Estimates for ideal, clean interfaces

K(110) on Ta2Si(112) (CuAl2 structure)
functional: ML-estimated r2SCAN+rVV10
remark: this method has passed no lab check, and failed one on pairs that react
work of separation W_sep: 1.1 J/m2

Im-3m Cs(111) on Pmmn TaNi3(100)
functional: ML-estimated r2SCAN+rVV10
work of separation W_sep: 0.99 J/m2

I-42m NiSi3P4(100) on Pna21 MgSiN2(010)
functional: ML-estimated r2SCAN+rVV10
work of separation W_sep: 1 J/m2

cubic NdSe(100) with a cubic CoSi(110) overlayer
functional: ML-estimated r2SCAN+rVV10
work of separation W_sep: 1.98 J/m2

Sc(0001) coating on FeSi-type RhSi(001)
functional: ML-estimated r2SCAN+rVV10
remark: this method has passed no lab check, and failed one on pairs that react
work of separation W_sep: 3.75 J/m2

cubic La2O3(110) with a perovskite CaSnO3(001) overlayer
functional: ML-estimated r2SCAN+rVV10
work of separation W_sep: 1.53 J/m2

hexagonal Ti(0001) with a cubic HoTl(100) overlayer
functional: ML-estimated r2SCAN+rVV10
work of separation W_sep: 3.2 J/m2

rhombohedral LiRhO2(10-14) with a monoclinic SrGa4O7(100) overlayer
functional: ML-estimated r2SCAN+rVV10
work of separation W_sep: 2.11 J/m2

RuAl(110) coating on Sr-ended orthorhombic perovskite-type SrSnO3(010)
functional: ML-estimated r2SCAN+rVV10
remark: this method failed a lab check: a work of adhesion's change between two substrates
work of separation W_sep: 0.91 J/m2

Pm-3m SmRh(110) on I4/mcm Ta2Ni(211)
functional: ML-estimated r2SCAN+rVV10
work of separation W_sep: 3.74 J/m2

cubic RbAu(100) with a monoclinic Al2O3(100) overlayer
functional: ML-estimated r2SCAN+rVV10
work of separation W_sep: 0.44 J/m2

Pm-3m ZrIr3(100) on P4/mbm Nb3Si2(100)
functional: ML-estimated r2SCAN+rVV10
work of separation W_sep: 5.29 J/m2

orthorhombic Al2TiO5(010) with an orthorhombic Hf3AlN(001) overlayer
functional: ML-estimated r2SCAN+rVV10
remark: this method failed a lab check: work of separation
work of separation W_sep: 1.98 J/m2

cubic VN(100) with an orthorhombic CaAg(111) overlayer
functional: ML-estimated r2SCAN+rVV10
work of separation W_sep: 1.4 J/m2

cubic SrO(100) with a tetragonal FePt(001) overlayer
functional: ML-estimated r2SCAN+rVV10
remark: this method failed a lab check: work of separation
work of separation W_sep: 0.75 J/m2

rock-salt LiI(110) with a tetragonal AgLaOS(001) overlayer
functional: ML-estimated r2SCAN+rVV10
work of separation W_sep: 0.82 J/m2

hexagonal WN(0001) with a monoclinic NbSb2(10-1) overlayer
functional: ML-estimated r2SCAN+rVV10
work of separation W_sep: 2.85 J/m2

hexagonal Mg(10-10) with a tetragonal TaAs(103) overlayer
functional: ML-estimated r2SCAN+rVV10
work of separation W_sep: 1.5 J/m2

orthorhombic Ag2BaSnSe4(001) with a rhombohedral NaHF2(11-20) overlayer
functional: ML-estimated r2SCAN+rVV10
work of separation W_sep: 0.32 J/m2

scheelite-type SrZnF4(001) with a cubic Mg2Ge(111) overlayer
functional: ML-estimated r2SCAN+rVV10
work of separation W_sep: 1.07 J/m2

Pb(001) on IrSi(011) (MnP structure)
functional: ML-estimated r2SCAN+rVV10
remark: this method has passed no lab check, and failed one on pairs that react
work of separation W_sep: 1.5 J/m2

tetragonal BaWO4(001) with a tetragonal TiAl(110) overlayer
functional: ML-estimated r2SCAN+rVV10
remark: this method failed a lab check: work of separation
work of separation W_sep: 1.37 J/m2

hexagonal TiSe(10-10) with a tetragonal TiAlN2(001) [rock salt (100)] overlayer
functional: ML-estimated r2SCAN+rVV10
work of separation W_sep: 1 J/m2

orthorhombic Ti6Ge5(011) with a hexagonal Sc5Ge3(10-10) overlayer
functional: ML-estimated r2SCAN+rVV10
work of separation W_sep: 2.68 J/m2